Crystal	Space group	System	Functional	Remark	Result
BaZnInPb2	I4mm	(101) surface	an ML model of the study of adsorption in HSE06 (starting from r2SCAN's structures)	-	adsorption energy E_ads of CO calculated with the HSE06 hybrid functional -0.39 eV
triclinic InMnF₃	No. 2	(0 1 0)-oriented surface, from the bulk band edges	ML-r2SCAN+U+rVV10	-	ionization potential (IP) 4.51 eV
orthorhombic MgCaGe	No. 62	Y_{Ca}, under the most favorable growth conditions for the defect	ML-r2SCAN with HSE06 band edges	further charges may be stable	formation energy with the Fermi level at midgap 0.25 eV
KBr(110) (Fm3̄m) on AlF₃(101̄4) (R3̄c)	-	-	ML-r2SCAN+rVV10	this method failed a lab check	work of separation (WoS) 0.59 J/m²
PdBi₂/single-layer WS₂ junction	-	-	ML-r2SCAN+rVV10 with HSE06 band edges	this method failed a lab check	ΦBn 0.34 eV
amorphous C60Bi28Al12 oxide	-	-	ML-r2SCAN+rVV10	a learned potential made the glass	Young's modulus (Y) 45.9 GPa
amorphous Ga36Sn34Sb30 oxide	-	-	ML-r²SCAN	a learned potential made the glass	static relative permittivity εr 13.6
non-crystalline Te₀.₄₇Nb₀.₃₄Zr₀.₁₉O₂.₁₇	-	-	ML-r2SCAN+rVV10	a learned potential made the glass	Young's modulus (Y) 62 GPa
cubic PuNaK₂Cl₆	No. 225	-	ML-r2SCAN+rVV10	-	average electron effective mass 20.1 m₀
non-crystalline B–C (70 at.% B and 30 at.% C, 1.972 g/cm3)	-	-	ML-r2SCAN+rVV10	a learned potential made the glass	Young's modulus (Y) 227 GPa
YMg2Ge2	P-3m1	(10-12) surface	ML-r²SCAN	-	surface formation energy 0.80 J/m²
orthorhombic Ga₁₁Sr₃	No. 71	-	ML-r²SCAN	-	enthalpy of formation -0.39 eV/atom